| compound | space group | case | theory | remark | result |
|---|---|---|---|---|---|
| ordered Cd₀.₅Mg₀.₅S (0 1 0) | No. 26 | from the bulk band edges | ML-r²SCAN | - | ionization potential 6.70 eV |
| ordered FeTe₀.₅Se₁.₅ | No. 38 | - | ML-r²SCAN | - | predicted band gap 0.00 eV |
| PbZrO3/La0.5Y0.5ScO3 on BiInO3(001) | - | - | an ML model of a dielectric-dependent hybrid with spin–orbit coupling | this method failed a lab check | hole barrier from the first layer into the second 0.78 eV |
| Ba₀.₅Sr₀.₅TiO₃/KTaO₃ heterojunction on a (001) BaSn₀.₅Ti₀.₅O₃ substrate | - | - | an ML model of a dielectric-dependent hybrid with spin–orbit coupling | this method failed a lab check | electron barrier from the first layer into the second 0.15 eV |
| amorphous 54.7HfO₂-33.5SnO₂-11.7P₂O₅ (mol%) | - | - | ML-r2SCAN+rVV10 | a learned potential made the glass | density 6.81 g/cm³ |
| Al₂Si₂O₇ | No. 43 | T = 300 K | ML-r²SCAN | - | isotopically pure lattice thermal conductivity 18.9 W/(m K) |
| Ag₂P₃ | No. 12 | C substituting for P (C_{P}) | ML-HSE06 | further charges may be stable | transition level above valence band (0/-1) 0.15 eV |
| KHF2 | Pnnm | (001) surface, from the bulk band edges | ML-HSE06 | - | ionization potential 9.08 eV |
| RbSrVSe4 | P21/m | (110) surface, from the bulk band edges | ML-r2SCAN+rVV10 | - | ionization potential 5.30 eV |
| Sc₄MoN₄ | No. 129 | - | ML-r²SCAN | - | shear modulus 146 GPa |
| Ca2Mg3Sc5F25 | C2/c | - | ML-r²SCAN | without LO-TO splitting | top optical phonon 603 cm⁻¹ |
| Rb₃KCr₂O₈ | No. 164 | - | ML-r²SCAN | - | mean electron mass 6.7 electron masses |